{"compound": "amorphous Sn0.8Ga0.2O1.9 on 4H-SiC", "method": "ML-r2SCAN with hybrid band edges", "remark": "a learned potential made the glass; this method failed a lab check", "electron barrier [eV]": -1.85}
{"compound": "amorphous Zr0.9Lu0.1O1.95 on gallium nitride", "method": "ML-r2SCAN with hybrid band edges", "remark": "a learned potential made the glass; this method failed a lab check", "electron barrier [eV]": 1.33}
{"compound": "amorphous SixTi1−xO2 (x = 0.7) on germanium", "method": "ML-r2SCAN with hybrid band edges", "remark": "a learned potential made the glass; this method failed a lab check", "electron barrier [eV]": 2.54}
{"compound": "amorphous Al0.5Y0.5O1.09N0.27 on tungsten diselenide monolayer", "method": "ML-r2SCAN with hybrid band edges", "remark": "a learned potential made the glass; this method failed a lab check", "electron barrier [eV]": 2.25}
{"compound": "amorphous Zr0.8P0.2O1.9 on gallium nitride", "method": "ML-r2SCAN with hybrid band edges", "remark": "a learned potential made the glass; this method failed a lab check", "electron barrier [eV]": 1.84}
{"compound": "amorphous Ti0.6Ta0.4Se2.2 on GaN", "method": "ML-r2SCAN with hybrid band edges", "remark": "a learned potential made the glass; this method failed a lab check", "electron barrier [eV]": 0.78}
{"compound": "amorphous AlGaO3 on molybdenum ditelluride monolayer", "method": "ML-r2SCAN with hybrid band edges", "remark": "a learned potential made the glass; this method failed a lab check", "electron barrier [eV]": 0.38}
{"compound": "amorphous Zn0.7Ti0.3O1.3 on 4H-SiC", "method": "ML-r2SCAN with hybrid band edges", "remark": "a learned potential made the glass; this method failed a lab check", "electron barrier [eV]": -0.58}
{"compound": "amorphous Zr0.7Ta0.3O2.15 on 4H-SiC", "method": "ML-r2SCAN with hybrid band edges", "remark": "a learned potential made the glass; this method failed a lab check", "electron barrier [eV]": 0.31}
{"compound": "amorphous Al0.8Mg0.2O1.4 on 4H-SiC", "method": "ML-r2SCAN with hybrid band edges", "remark": "a learned potential made the glass; this method failed a lab check", "electron barrier [eV]": 0.84}
{"compound": "amorphous Ti0.7Ta0.3O2.15 on SiGe3", "method": "ML-r2SCAN with hybrid band edges", "remark": "a learned potential made the glass; this method failed a lab check", "electron barrier [eV]": 0.87}
{"compound": "amorphous Ga0.8Al0.2O2.06N0.23 on 4H-SiC", "method": "ML-r2SCAN with hybrid band edges", "remark": "a learned potential made the glass; this method failed a lab check", "electron barrier [eV]": -0.40}
{"compound": "amorphous Si2Sc2O7 on gallium nitride", "method": "ML-r2SCAN with hybrid band edges", "remark": "a learned potential made the glass; this method failed a lab check", "electron barrier [eV]": 3.00}
{"compound": "amorphous Mg0.7Ta0.3O1.45 on InGaAs2", "method": "ML-r2SCAN with hybrid band edges", "remark": "a learned potential made the glass; this method failed a lab check", "electron barrier [eV]": 2.75}
{"compound": "amorphous ZnxBe1−xO (x = 0.7) on gallium nitride", "method": "ML-r2SCAN with hybrid band edges", "remark": "a learned potential made the glass; this method failed a lab check", "electron barrier [eV]": 0.17}
{"compound": "amorphous Al0.5Ge0.5N1.17 on molybdenum ditelluride monolayer", "method": "ML-r2SCAN with hybrid band edges", "remark": "a learned potential made the glass; this method failed a lab check", "electron barrier [eV]": 0.56}